Machine-learning estimates, not calculations

Formula; Symmetry; Case; Method; Remark; Result
periclase (magnesium oxide); -; B_Mg–Ni_i center; ML-HSE06; -; binding energy of the complex for B_Mg[2−] + Ni_i[0] → (B_Mg-Ni_i)[2−] (positive = bound) 2.22 eV
rutile tin dioxide; P4_2/mnm; complex formed by a beryllium interstitial defect and a vanadium interstitial defect; surrogate HSE06; shallow levels aren't counted; (4+/3+) CTL above the VBM 1.65 eV
cubic yttrium oxide; -; La_Y–Nb_Y center; ML-estimated HSE06; -; binding energy of the complex for neutral pair from neutral constituents (positive = bound) 0.18 eV
bixbyite scandium oxide; Ia-3; migration of the tungsten interstitial, charge state +2; estimated r2SCAN; -; migration barrier 1.96 eV
garnet YAG; Ia-3d; migration of the arsenic interstitial, charge state -1; ML-predicted HSE06; -; migration barrier 0.96 eV
monoclinic InGaZnO4 (IGZO); P2/m; N_O–Si_Zn center, ordered alloy phase; ML-HSE06; -; binding energy of the complex for N_O[2+] + Si_Zn[2+] → (N_O-Si_Zn)[4+] (positive = bound) -0.96 eV
C; Fd-3m; Cl migration by the interstitial mechanism, diamond-cubic, charge 0; ML-predicted r2SCAN; -; migration barrier 1.99 eV
monoclinic zirconia; P2_1/c; Ti_Zr–N_i center; estimated HSE06; shallow levels aren't counted; (2−/3−) CTL above the VBM 4.19 eV
HfZrO4; Pc; W on Hf's site next to a vacancy of O, an ordered alloy; ML-estimated HSE06; shallow levels aren't counted; (2+/+) CTL above the VBM 3.49 eV
zinc-blende GaAs; F-43m; Al on Ga's site next to interstitial vanadium (V, which isn't a vacancy); ML-estimated HSE06; shallow levels aren't counted; (+/0) CTL above the VBM 1.15 eV
diamond-cubic silicon; Fd-3m; migration of the nickel interstitial, charge state +1; estimated r2SCAN; -; migration barrier 0.18 eV
wurtzite aluminum nitride; -; Ga_Al–La_Al center; surrogate HSE06; shallow levels aren't counted; (+/0) CTL above the VBM 0.57 eV